Hf2Si on InAlAs2(110) / ML-r2SCAN with HSE06 band edges (remark: this method failed a lab check) / n-type barrier height 0.42 eV
HfPt2W3 intermetallic (R3m) / ML-r²SCAN / incompressibility 274 GPa
Pt3Cu intermetallic (Cmcm) / ML-r²SCAN / formation energy -0.08 eV per atom
MgB2 on Ge(001) / ML-r²SCAN / γ_int 0.92 J m⁻²
P63/mmc Ti2AlN(0001) on Fm-3m Li3Sb(110), fit 4 / ML-r2SCAN+rVV10 with HSE06 band edges (remark: this method failed a lab check) / n-type barrier height 0.06 eV
BiHfVO6 (bismuth hafnium vanadium oxide) (P2_12_12), (010)-oriented surface, from the bulk band edges / ML-r²SCAN / ionization potential (IP) 7.63 eV
largely disordered Pt3Sr/amorphous alumina / ML-r²SCAN (remark: a learned potential made the glass; this method failed a lab check) / Φ_m,eff 4.06 eV
ZnSeO3(001) (Pnma) / ML-r2SCAN+rVV10 / ionization potential (IP) 6.81 eV
KAlGaF7 (P1) / ML-r²SCAN / valence-band hole effective mass 21.1 mₑ
BaNb4O11 (barium niobium oxide) (P6_322), (11-21)-oriented surface, from the bulk band edges / ML-HSE06 / ionization potential (IP) 7.68 eV
CaEu2H8 (P31m) / ML-r²SCAN / electron band mass 4.5 mₑ
magnesium oxide (100) (Fm-3m) covered by sodium iodide (110) (Fm-3m) / ML-r2SCAN+rVV10 (remark: this method failed a lab check) / ideal work of separation (W_sep) 0.25 J m⁻²
BaSnO3/Ba0.5Ca0.5ZrO3 on LSAT(001) / an ML model of a dielectric-dependent hybrid + SOC (remark: this method failed a lab check) / valence band offset of BaSnO3 with respect to Ba0.5Ca0.5ZrO3 -0.31 eV
Sr3Sn2 intermetallic (R-3) / ML-HSE06 / estimated E_gap 0.09 eV
Nb2CrMn intermetallic (Fm-3m) / ML-r²SCAN / formation energy 0.10 eV per atom
ordered Ga0.25Al0.75As (P-43m), B atom occupying an As lattice site (B_As) / ML-r2SCAN with HSE06 band edges (remark: further charges may be stable) / (0/−1) defect level above the top of the valence band 0.19 eV